Surrogate-model predictions

sapphire (alumina), Hf-Se pair (Hf(Al)–Se(O)) | ML-predicted HSE06 hybrid DFT | association energy (energy cost of separating the pair) for Hf(Al) (q = +1) + Se(O) (q = +1) ⇌ (Hf(Al)–Se(O)) (q = +2): -0.26 eV
garnet YAG, Ge interstitial migration, neutral charge state | estimated r2SCAN meta-GGA | migration barrier: 0.57 eV
HfZrO4 (space group Pc), F on O's site next to Zn on Hf's site, an ordered alloy | ML-predicted HSE06 hybrid DFT | association energy (energy cost of separating the pair) for F(O) (q = +1) + Zn(Hf) (q = -1) ⇌ (F(O)–Zn(Hf)) (q = 0): 0.59 eV
α-quartz GeO2 (space group P3121), vacancy of Ge next to a vacancy of Ge | ML-predicted HSE06 hybrid DFT | association energy (energy cost of separating the pair) for Fermi level at the conduction band minimum: -3.55 eV
alpha-SnO (space group P4/nmm), Na on Sn's site next to interstitial Cu | ML-HSE06 hybrid DFT | association energy (energy cost of separating the pair) for Na(Sn) (q = -1) + Cuᵢ (q = +1) ⇌ (Na(Sn)–Cuᵢ) (q = 0): 0.49 eV
diamond cubic silicon (space group Fd3̄m), C-Si pair (C(Si)–Siᵢ) | estimated HSE06 hybrid DFT | association energy (energy cost of separating the pair) for C(Si) (q = 0) + Siᵢ (q = 0) ⇌ (C(Si)–Siᵢ) (q = 0): 1.39 eV
orthorhombic yttrium fluoride, diffusion of F-site Ga via F vacancies, 5+ charge state | ML-estimated HSE06 hybrid DFT | migration barrier: 1.7 eV
2H-MoS2 (space group P63/mmc), N on S's site next to interstitial Cr | ML-estimated HSE06 hybrid DFT | association energy (energy cost of separating the pair) for neutral pair from neutral constituents: 1.84 eV
wurtzite AlN (space group P63mc), In on Al's site next to Ti on Al's site | estimated HSE06 hybrid DFT | association energy (energy cost of separating the pair) for Fermi level in the middle of the gap: 0.02 eV
rhombohedral perovskite lanthanum aluminate, Na-O pair (Na(Al)–O(Al)) | surrogate HSE06 hybrid DFT | association energy (energy cost of separating the pair) for Na(Al) (q = -2) + O(Al) (q = -1) ⇌ (Na(Al)–O(Al)) (q = -3): 0.28 eV
monoclinic HfO2 (space group P21/c), F on O's site next to Se on O's site | estimated HSE06 hybrid DFT | association energy (energy cost of separating the pair) for F(O) (q = +1) + Se(O) (q = +6) ⇌ (F(O)–Se(O)) (q = +7): -1.07 eV
wurtzite gallium nitride (space group P6₃mc), La-O pair (La(Ga)–O(N)) | estimated HSE06 hybrid DFT | association energy (energy cost of separating the pair) for Fermi level in the middle of the gap: 0.56 eV
m-zirconia, B-Mn pair (B(Zr)–Mn(Zr)) | estimated HSE06 hybrid DFT | association energy (energy cost of separating the pair) for Fermi level at the conduction band minimum: -0.13 eV
zinc-blende boron nitride, Ba-Cl pair (Ba(B)–Cl(N)) | ML-HSE06 hybrid DFT | association energy (energy cost of separating the pair) for Fermi level in the middle of the gap: 2.42 eV
rutile SnO2 (space group P42/mnm), C on O's site next to Sb on Sn's site | ML-predicted HSE06 hybrid DFT (remark: shallow levels aren't counted) | (5+/3+) transition level above the valence band: 1.23 eV
4H-silicon carbide (space group P6₃mc), Be-Co pair (Be(Si)–Coᵢ) | ML-estimated HSE06 hybrid DFT (remark: shallow levels aren't counted) | (+/0) donor level above the valence band: 0.63 eV
periclase (magnesium oxide), N-F pair (N(O)–Fᵢ) | estimated HSE06 hybrid DFT (remark: shallow levels aren't counted) | (4+/3+) transition level above the valence band: 0.12 eV
hafnium silicate (space group I4₁/amd), Cl-Mn pair (Cl(O)–Mn(Hf)) | ML-HSE06 hybrid DFT (remark: shallow levels aren't counted) | (0/-) acceptor level above the valence band: 3.39 eV
cubic boron arsenide, Be-Fe pair (Beᵢ–Feᵢ) | estimated HSE06 hybrid DFT | association energy (energy cost of separating the pair) for Fermi level in the middle of the gap: 0.49 eV
InP (space group F-43m), S migration by the vacancy mechanism, zinc-blende, on P's site, paired with a vacancy of P, charge -2 | surrogate r2SCAN meta-GGA | migration barrier: 2.35 eV
IGZO (space group P2/m), As-F pair (As(Ga)–Fᵢ), ordered alloy | estimated HSE06 hybrid DFT | association energy (energy cost of separating the pair) for As(Ga) (q = +2) + Fᵢ (q = 0) ⇌ (As(Ga)–Fᵢ) (q = +2): 0.02 eV
β-Si3N4 (space group P63/m), Sc on Si's site next to Sr on Si's site | estimated HSE06 hybrid DFT | association energy (energy cost of separating the pair) for Fermi level at the valence band maximum: 0.95 eV
antiferrodistortive strontium titanate, Na-Re pair (Na(Sr)–Re(Ti)) | estimated HSE06 hybrid DFT | association energy (energy cost of separating the pair) for Na(Sr) (q = -1) + Re(Ti) (q = +1) ⇌ (Na(Sr)–Re(Ti)) (q = 0): 0 eV
zinc-blende GaAs (space group F-43m), F on As's site next to Te on As's site | ML-HSE06 hybrid DFT (remark: shallow levels aren't counted) | (3+/+) transition level above the valence band: 0.29 eV